Within ML-r2SCAN+rVV10, cubic SrTe(100)/hexagonal K3As(0001) (remark: this method failed a lab check) is found to have a W_sep of 0.33 J/m².

AlB2-type YSi2(10-10)/cubic SrTiO3(100) was studied in ML-r2SCAN+rVV10 (remark: this method failed a lab check), where its W_sep equals 1.33 J/m².

Within ML-r2SCAN+rVV10, hexagonal LiPd(10-10)/β-YSF(0001) (remark: this method failed a lab check) is found to have a W_sep of 1.00 J/m².

Within ML-r2SCAN+rVV10, tetragonal Th2N2Te(102)/hexagonal GaN(0001)A (remark: this method failed a lab check) is found to have a W_sep of 2.17 J/m².